Surrogate-model predictions for possibly hypothetical materials (not calculations):

crystal	space group	case	theory	result
Hf1 Pd2 Ru1	P4/mmm, No. 123	-	ML-r2SCAN	reflectance at the dip minimum 49.1 %
Ca2BN2F	Pnma	(210) surface	ML-r2SCAN	predicted energy gap at the surface 3.09 eV